Estimates, from a fitted model

compound | ML-estimated band-gap energy [eV]
CsTl0.89Cl2.76F0.24: 2.49
PdGe2O4: 2.29
BaSm4Se4O15 (space group P-3c1): 4.47
Cu1.67Ag0.33ZnSnS4: 1.48
Na2Cd0.2Zn0.8Ge2Se6: 2.36
calcium manganese cobalt oxide Ca2MnCoO5: 1.49
barium strontium carbide Ba0.15Sr0.85C2: 3.20
Cu2Sn3Sb2S10: 1.09
cesium rubidium erbium bromide Cs2RbErBr6: 5.43
silver scandium hafnium sulfide AgScHfS4: 1.71
CsTaGeAs6O20: 4.22
cobalt rhodium selenide CoRh2Se4 (space group Fd-3m): 0.43
Bi0.97Sb0.03O2: 2.15
LuTaSO2: 1.64
Fe0.5Y0.5SiF7: 4.69
tin calcium titanium oxide Sn0.95Ca0.05TiO3: 1.90